| compound | symmetry | system | method | remark | result |
|---|---|---|---|---|---|
| monoclinic AuB3O12Sr6 | P21 | - | ML-r²SCAN+rVV10, averaged at 300 K | - | mean hole effective mass mh* 8.3 mₑ |
| Zr10Zn3Ni10Sn2 | P-6c2 | neutral Ni vacancy, Ni-rich | ML-r2SCAN meta-GGA | - | formation energy 1.17 eV |
| monoclinic ClCs2HO | P21/m | - | ML-r²SCAN+rVV10 | - | heat of formation -1.81 eV per atom |
| K3CrS3 | C2/m | - | ML-r²SCAN+rVV10 | without LO-TO splitting | highest optical phonon frequency at Γ 400 1/cm |
| film of ErAs on BeTe(001) | - | - | ML-r2SCAN meta-GGA | - | interface energy E_int 0.35 J m⁻² |
| cubic O4Ru2Si | Fd-3m | (100) face | ML-r2SCAN meta-GGA | - | E_vac − E_VBM 4.78 eV |
| NiAc2O3S | R3m | (10-14) surface | ML-r2SCAN meta-GGA | - | E_surf 0.85 J m⁻² |
| monoclinic FrS3Sb | P21 | interstitial sulfur | ML-HSE06 hybrid DFT | further charges may be stable | trap level Et − Ev (-1/0) 1.92 eV |